Compound & Space group & Theory & Remark & Result \\
\hline
amorphous Cu79Bi14Ni7 & - & ML-r2SCAN & a learned potential made the glass & mass per unit volume 9.45 g/cm3 \\
tantalum containing dissolved bromine at 850 kelvin & - & ML-r2SCAN & - & free energy of solute segregation to grain boundaries -1.53 eV \\
Sr$_{16}$HfGe$_{15}$O$_{48}$(1 0 0) surface & Fm$\bar{3}$m, no. 225 & ML-r2SCAN & - & surface energy γ 1.29 J/m² \\
MgCO$_3$ (10$\bar{1}$4)/Al$_3$Sc (111) interface & - & ML-r2SCAN+rVV10 with HSE06 band edges & - & E$_c$ − E$_F$ at the interface 2.23 eV \\